Compound  Space group  Case  Method  Result
Ti5Mn3Li4O16  Pm  -  ML-r²SCAN+U  distance to the next conduction band of its spin 0.22 eV
Ga2Cu2O5  Pna2_1  -  ML-r²SCAN+U  Young's modulus 179 GPa
CaCr11Cu4Ge9Pd12  Pmm2  -  ML-DFT-r2SCAN  resistivity times mean free path 28.2 ×10⁻¹⁶ Ω m²
Sn2AgGa2Y3Sr  R-3m  -  ML-DFT-r2SCAN  rms Fermi velocity 3.41 ×10⁵ m/s
CaZn2Sn3O8  R-3m  -  ML-r²SCAN+U  interband ε2 (2 eV) 0.454
KTaP2O8  R-3  300 K  ML-DFT-r2SCAN  tunnelling percent of conductivity 23.4
TlScZrLiKS5  P2_12_12_1  -  ML-r²SCAN shifted to the HSE06 gap  refractive index at long wavelengths 2.56
Sn5Sr15Rb4K6P20  Cm  -  ML-HSEsol, of the electrons alone, at long wavelengths  birefringence 0.060
Ni5NbMn6  Immm  -  ML-DFT-r2SCAN  density 7.78 g/cm³
β-YSF(10-10)/tetragonal AgGaS2(101)  -  -  ML-r²SCAN+rVV10  interface dipole -0.50 eV
Cs2LiIn5BAsP6  Cc  -  ML-r²SCAN+rVV10 shifted to the HSE06 gap  predicted onset above band gap 0.158 eV
Sn5AsS4  I4/m  -  ML-r²SCAN+rVV10  reflectance (633 nm) 58.8 %
NiRh3Ga2  P4/mmm  -  ML-DFT-r2SCAN  reflectance (633 nm) 57.0 %
La2ScHfAs4  P2/m  -  ML-DFT-r2SCAN  interband ε2 (2 eV) 11.2
NaCs2AsBr6  Fm-3m  -  ML-r²SCAN with spin–orbit coupling  conduction spin splitting 0.0 meV
Co4SnCu12  Im-3  -  ML-DFT-r2SCAN  states at Fermi level 0.386 per eV per atom